Surrogate-model predictions

We ran ML-r²SCAN+rVV10 on Cu(001) on WB(110) (α-MoB structure) (remark: this method has passed no lab check, and failed one on pairs that react) and found that its work of separation is 3.2 J/m².
When tetragonal actinium oxychloride (001) deposited on cubic NbRuSb(100) is calculated with ML-r²SCAN+rVV10, the work of separation is 1.1 J/m².
We ran ML-r²SCAN+rVV10 on P63/mmc Lu(10-11) on P21/m Pt6Si5(001) and found that its work of separation is 4.5 J/m².
We ran ML-r²SCAN+rVV10 on cubic lanthanum dihydride (111) deposited on monoclinic yttrium tantalate (010) (remark: this method failed a lab check: work of separation) and found that its work of separation is 1.2 J/m².
When trirutile-type magnesium bismuthate (100) deposited on cubic silver oxide (100) is calculated with ML-r²SCAN+rVV10, the work of separation is 1.7 J/m².
When cubic scandium monoselenide (100) deposited on tetragonal BaNb4O6(001) is calculated with ML-r²SCAN+rVV10, the work of separation is 1.3 J/m².
When L12 ThRh3(100) deposited on cubic Li2AgSb(100) is calculated with ML-r²SCAN+rVV10 (remark: this method failed a lab check: work of separation), the work of separation is 3 J/m².
We ran ML-r²SCAN+rVV10 on an iridium(111)/rhenium diboride (11−20) stack (remark: this method has passed no lab check, and failed one on pairs that react) and found that its work of separation is 5.3 J/m².